Machine-learning estimates, not calculations

{"formula": "RbTmS₂ (0001)/cubic ZnS (110)", "xc": "ML-predicted r²SCAN+rVV10", "work of separation [J/m2]": 0.2}
{"formula": "Cmcm TiSi2(021) on P213 CoSi(110)", "xc": "ML-predicted r²SCAN+rVV10", "work of separation [J/m2]": 2.72}
{"formula": "Na₂Se (111)/hexagonal MoS₂ (0001)", "xc": "ML-predicted r²SCAN+rVV10", "work of separation [J/m2]": 0.28}
{"formula": "SrNb₄O₆ (001)/ScPdSb (100)", "xc": "ML-predicted r²SCAN+rVV10", "remark": "this method failed a lab check: work of separation", "work of separation [J/m2]": 1.16}
{"formula": "Ta₂B (001)/Cr (100)", "xc": "ML-predicted r²SCAN+rVV10", "work of separation [J/m2]": 4.21}
{"formula": "Ti₅Se₄ (110)/CaAl₄O₇ (100)", "xc": "ML-predicted r²SCAN+rVV10", "remark": "this method failed a lab check: work of separation", "work of separation [J/m2]": 0.7}
{"formula": "MoSe₂ (0001)/Ca₃WO₆ (10-1)", "xc": "ML-predicted r²SCAN+rVV10", "work of separation [J/m2]": 0.39}
{"formula": "ZnSiN₂ (010)/MgPdF₆ (01-12)", "xc": "ML-predicted r²SCAN+rVV10", "work of separation [J/m2]": 1.66}
{"formula": "body-centered cubic W (111)/ZnTe (111)A", "xc": "ML-predicted r²SCAN+rVV10", "remark": "this method failed a lab check: work of separation", "work of separation [J/m2]": 2.17}
{"formula": "ScSb (100)/IrSi (011)", "xc": "ML-predicted r²SCAN+rVV10", "work of separation [J/m2]": 1.65}
{"formula": "La(001) on Sr2TiO4(001) (K2NiF4 structure)", "xc": "ML-predicted r²SCAN+rVV10", "remark": "this method failed a lab check: a work of adhesion's change between two substrates", "work of separation [J/m2]": 1.17}
{"formula": "Cu (100)/CuNbO₃ (110)", "xc": "ML-predicted r²SCAN+rVV10", "remark": "this method failed a lab check: work of separation", "work of separation [J/m2]": 1.18}
{"formula": "cubic CdSe (110)/GaP (110)", "xc": "ML-predicted r²SCAN+rVV10", "work of separation [J/m2]": 0.5}
{"formula": "body-centered cubic W (111)/Bi₄Se₃ (0001)", "xc": "ML-predicted r²SCAN+rVV10", "work of separation [J/m2]": 2.31}
{"formula": "Ag₃Sn (001)/IrGe₄ (10-11)", "xc": "ML-predicted r²SCAN+rVV10", "work of separation [J/m2]": 1.39}
{"formula": "ZrRu (111)/ZrC (100)", "xc": "ML-predicted r²SCAN+rVV10", "work of separation [J/m2]": 3.05}